# A fitted model's guesses for materials that may not exist (not calculations)

ML-r2SCAN+rVV10 gives Hf0.44Ge0.35Se0.21 glass (remark: a learned potential made the glass) a modulus of elasticity of 91 GPa.